Task: estimate the ML-r2SCAN with hybrid band edges result for Hf0.6Ga0.4O1.8/indium arsenide (remark: a learned potential made the glass; this method failed a lab check).
Answer: conduction band offset (CBO, Hf0.6Ga0.4O1.8 relative to InAs) 2.87 eV

Q: What does ML-r2SCAN with hybrid band edges give for amorphous Ti2Y2O7 on InAlAs2 (remark: a learned potential made the glass; this method failed a lab check)?
A: The conduction band offset (CBO, Ti2Y2O7 relative to InAlAs2) is 1.08 eV.

Q: What does ML-r2SCAN with hybrid band edges give for Al0.8Ba0.2O1.4/gallium nitride (remark: a learned potential made the glass; this method failed a lab check)?
A: The conduction band offset (CBO, Al0.8Ba0.2O1.4 relative to GaN) is 2.39 eV.

Task: estimate the ML-r2SCAN with hybrid band edges result for Ga0.8Hf0.2O1.6/single-layer molybdenum diselenide (remark: a learned potential made the glass; this method failed a lab check).
Answer: conduction band offset (CBO, Ga0.8Hf0.2O1.6 relative to MoSe2) 0.25 eV

Task: estimate the ML-r2SCAN with hybrid band edges result for Al0.9Hf0.1O1.55/silicon (remark: a learned potential made the glass; this method failed a lab check).
Answer: conduction band offset (CBO, Al0.9Hf0.1O1.55 relative to Si) 1.61 eV

Task: estimate the ML-r2SCAN with hybrid band edges result for amorphous La0.9Sc0.1O0.91N0.39 on monolayer MoTe2 (remark: a learned potential made the glass; this method failed a lab check).
Answer: conduction band offset (CBO, La0.9Sc0.1O0.91N0.39 relative to MoTe2) 2.04 eV

Task: estimate the ML-r2SCAN with hybrid band edges result for Zr0.7La0.3O1.85/gallium antimonide (remark: a learned potential made the glass; this method failed a lab check).
Answer: conduction band offset (CBO, Zr0.7La0.3O1.85 relative to GaSb) 2.00 eV

Task: estimate the ML-r2SCAN with hybrid band edges result for Nb0.6Hf0.4O1.4N0.6/Ga2AsSb (remark: a learned potential made the glass; this method failed a lab check).
Answer: conduction band offset (CBO, Nb0.6Hf0.4O1.4N0.6 relative to Ga2AsSb) 0.80 eV

Q: What does ML-r2SCAN with hybrid band edges give for Ta0.7Y0.3O2.2/silicon (remark: a learned potential made the glass; this method failed a lab check)?
A: The conduction band offset (CBO, Ta0.7Y0.3O2.2 relative to Si) is 0.90 eV.

Q: What does ML-r2SCAN with hybrid band edges give for Zr0.6Al0.4O1.54N0.17/gallium nitride (remark: a learned potential made the glass; this method failed a lab check)?
A: The conduction band offset (CBO, Zr0.6Al0.4O1.54N0.17 relative to GaN) is 1.48 eV.

Task: estimate the ML-r2SCAN with hybrid band edges result for Zr0.9Sc0.1O1.95/InAlAs2 (remark: a learned potential made the glass; this method failed a lab check).
Answer: conduction band offset (CBO, Zr0.9Sc0.1O1.95 relative to InAlAs2) 1.35 eV

Task: estimate the ML-r2SCAN with hybrid band edges result for amorphous Y1O1.09N0.27 on 4H-SiC (remark: a learned potential made the glass; this method failed a lab check).
Answer: conduction band offset (CBO, Y1O1.09N0.27 relative to 4H-SiC) -0.28 eV

Q: What does ML-r2SCAN with hybrid band edges give for Hf0.7P0.3O2.15/silicon (remark: a learned potential made the glass; this method failed a lab check)?
A: The conduction band offset (CBO, Hf0.7P0.3O2.15 relative to Si) is 2.07 eV.

Q: What does ML-r2SCAN with hybrid band edges give for Si0.6Zr0.4O1.71N0.19/single-layer molybdenum disulfide (remark: a learned potential made the glass; this method failed a lab check)?
A: The conduction band offset (CBO, Si0.6Zr0.4O1.71N0.19 relative to MoS2) is 2.18 eV.

Q: What does ML-r2SCAN with hybrid band edges give for Tb2Mg2O5/gallium nitride (remark: a learned potential made the glass; this method failed a lab check; 4f levels left out)?
A: The conduction band offset (CBO, Tb2Mg2O5 relative to GaN) is 1.14 eV.

Task: estimate the ML-r2SCAN with hybrid band edges result for Sn0.8La0.2O1.9/gallium nitride (remark: a learned potential made the glass; this method failed a lab check).
Answer: conduction band offset (CBO, Sn0.8La0.2O1.9 relative to GaN) -0.73 eV